At the ML-hybrid DFT (HSE06) level, Ac2Hg6As3O12 [P2/c] shows a R (below Eg) of 0.133.

At the ML-hybrid DFT (HSE06) level, Cs2Ge4PI10Br5 [C2/m] shows a R (below Eg) of 0.142.

According to ML-r2SCAN+U and HSE06, FrNiP3O9 [R32] has a R (below Eg) of 0.0501.

At the ML-r2SCAN and r2SCAN+rVV10 level, Hf3Zn2Si3Se16 [Ccce] shows a R (below Eg) of 0.199.

At the ML-hybrid DFT (HSE06) level, Ca2Fe4PdPtO12 [C2/c] shows a R (below Eg) of 0.156.

According to ML-r2SCAN+U and HSE06, BaGeSnH6 [P3] has a R (below Eg) of 0.127.

At the ML-hybrid DFT (HSE06) level, Sr3Mg4NbF19 [P-31m] shows a R (below Eg) of 0.0300.

According to ML-r2SCAN and r2SCAN+rVV10, Pb2LaCl2F5 [Pm] has a R (below Eg) of 0.099.

At the ML-DFT (r2SCAN) level, Tb2GeO5 [Pnma] shows a R (below Eg) of 0.103.

According to ML-r2SCAN+U and PBEsol+U, CuMo3O8 [C2/m] has a R (below Eg) of 0.258.

According to ML-r2SCAN and r2SCAN+rVV10, KPrTe2 [R-3m] has a R (below Eg) of 0.178.

According to ML-hybrid DFT (HSE06), ZnCuNF7 [P2/m] has a R (below Eg) of 0.0401.